Approximate values from a learned model for possibly hypothetical materials.

When the neutral point defect V_{O} in InSc3O6 in No. 148 (O-rich) is calculated with ML-r²SCANh, the formation energy is 5.3 eV.

We ran ML-r2SCAN on the neutral point defect V_{Po} in ZrHf4Po5 in No. 55 (Po-rich) and found that its formation energy is 2.7 eV.

When the neutral point defect V_{O} in CsOH·2H2O in No. 29 (O-rich) is calculated with ML-r2SCAN, the formation energy is 3.5 eV.

When the neutral point defect V_{O} in Pu3KCs4O12 in No. 87 (O-rich) is calculated with ML-r²SCAN+U, the formation energy is 1.8 eV.

When the neutral point defect V_{Co} in OsCoSiP7 in No. 7 (Co-rich) is calculated with ML-r2SCAN, the formation energy is 4.0 eV.

When a neutral Al vacancy in Al4Mo8Pd3Pt9 in P312 (Al-rich) is calculated with ML-r2SCAN, the formation energy is 3.3 eV.

We ran ML-r2SCAN on the neutral point defect V_{O} in Ca4EuO8 in No. 87 (O-rich) and found that its formation energy is 0.0 eV.

We ran ML-r2SCAN on the neutral point defect V_{Bi} in BiCoMg in No. 216 (Bi-rich) and found that its formation energy is 2.5 eV.

When the neutral point defect V_{Se} in Ga2Li5Ra2AsSe6 in No. 119 (Se-rich) is calculated with ML-r2SCAN, the formation energy is 3.7 eV.

When a neutral O vacancy in Y2As4O13 in C2221 (O-rich) is calculated with ML-r2SCAN, the formation energy is 1.9 eV.

When a neutral Zn vacancy in Na2Zn15Al2 in R-3m (Zn-rich) is calculated with ML-r2SCAN, the formation energy is 0.3 eV.

When the neutral point defect V_{O} in TiUO5 in No. 15 (O-rich) is calculated with ML-r2SCAN, the formation energy is 3.4 eV.

We ran ML-r2SCAN on the neutral point defect V_{Pd} in Pt7Pd in No. 225 (Pd-rich) and found that its formation energy is 0.7 eV.

When a neutral Nb vacancy in Nb5CuB3 in P3m1 (Nb-rich) is calculated with ML-r2SCAN, the formation energy is 3.5 eV.

We ran ML-r2SCAN on a neutral Si vacancy in Al56GaSi12Mo3 in P42/mcm (Si-rich) and found that its formation energy is 0.5 eV.

When a neutral Ge vacancy in Y3CoGe7 in Amm2 (Ge-rich) is calculated with ML-r2SCAN, the formation energy is 0.7 eV.

When the neutral point defect V_{S} in ZnLi2SiS4 in No. 7 (S-rich) is calculated with ML-r2SCAN, the formation energy is 3.3 eV.

When the neutral point defect V_{O} in MnYSr2O5 in No. 111 (O-rich) is calculated with ML-r2SCAN, the formation energy is 4.0 eV.

When a neutral Ti vacancy in Ti2Zn3 in P2/c (Ti-rich) is calculated with ML-r2SCAN, the formation energy is 1.9 eV.

When a neutral B vacancy in K3Ac2AuB4 in R-3m (B-rich) is calculated with ML-r2SCAN, the formation energy is 2.1 eV.

We ran ML-r2SCAN on the neutral point defect V_{Zr} in IrZr2 in No. 140 (Zr-rich) and found that its formation energy is 3.0 eV.

We ran ML-HSE06 on the neutral point defect V_{O} in strontium selenate in No. 88 (O-rich) and found that its formation energy is 1.5 eV.

We ran ML-r²SCAN+U on the neutral point defect V_{O} in Ti2HfO6 in No. 12 (O-rich) and found that its formation energy is 5.6 eV.

We ran ML-r2SCAN on the neutral point defect V_{O} in Ga10Ba2O17 in No. 2 (O-rich) and found that its formation energy is 4.1 eV.

When a neutral Cu vacancy in NiCu6Au5 in Cmmm (Cu-rich) is calculated with ML-r2SCAN, the formation energy is 0.7 eV.

We ran ML-r²SCAN+rVV10 on the neutral point defect V_{Fr} in FrSbS3 in No. 4 (Fr-rich) and found that its formation energy is 4.1 eV.

When the neutral point defect V_{O} in SnMgLaSrO6 in No. 7 (O-rich) is calculated with ML-r²SCAN+U, the formation energy is -0.1 eV.

We ran ML-r2SCAN on the neutral point defect V_{Sn} in SnCu2Th2 in No. 65 (Sn-rich) and found that its formation energy is 2.7 eV.

When the neutral point defect V_{In} in ZrInAgS4 in No. 74 (In-rich) is calculated with ML-r²SCAN+rVV10, the formation energy is 4.5 eV.

We ran ML-r²SCAN+rVV10 on the neutral point defect V_{S} in NaCsGeS3 in No. 12 (S-rich) and found that its formation energy is 1.5 eV.

We ran ML-r2SCAN on the neutral point defect Vac_{Si} in V2Si in No. 140 (Si-rich) and found that its formation energy is 3.4 eV.

When the neutral point defect V_{Mo} in MoNb2Ta in No. 139 (Mo-rich) is calculated with ML-r2SCAN, the formation energy is 3.2 eV.